These calculated values have been blurred a little, so none is exact

approximate HSE06 gives the 1NN complex of a single F atom replacing O with the Y-on-Hf substitution in monoclinic HfO2 a transition level above valence band (+1/0) of 0.26 eV.
approximate HSE06 predicts that a nearest-neighbor pair of O in place of one C atom and N substituting for C in 3C-SiC has a +3/+2 level relative to the VBM of 1.71 eV.
approximate HSE06 gives a magnesium atom occupying a carbon site beside germanium replacing a carbon atom in diamond (C) a location of ε(+1/0) above the valence band edge of 0.82 eV.
approximate HSE06 predicts that the F_O-V_Zr pair in zircon-type ZrSiO4 (remark: the host may rearrange around F_O–v_Zr(+1)) has an energy of the +1/-1 transition above the valence band top of 0.85 eV.
approximate HSE06 predicts that a vacancy on the Al sublattice and one Mg atom in place of a host Al atom on neighbouring sites in wurtzite AlN (remark: Mg_Al–v_Al(-4) may not be converged; Mg_Al–v_Al can rearrange into a lower defect) has a transition level above valence band (-3/-4) of 3.78 eV.
approximate HSE06 predicts that one H atom in an interstitial position with the V_O defect as its nearest neighbour in bixbyite Y2O3 (remark: the atom fills the vacancy) has a transition level above valence band (+1/-1) of 4.56 eV.
approximate HSE06 gives Sr at a site normally held by La in the first coordination shell of a single Al vacancy in rhombohedral LaAlO3 (remark: the host may rearrange around Sr_La–v_Al(+1); a lower state of Sr_La–v_Al(+1) may be missing; the host may rearrange around Sr_La–v_Al(0)) a transition level above valence band (+1/0) of 0.62 eV.
approximate HSE06 predicts that a Mn_i interstitial beside B on the Si site in silicon (remark: at or just beyond a band edge in HSE06) has a thermodynamic charge transition level (0/-1) from the valence band of 1.79 eV.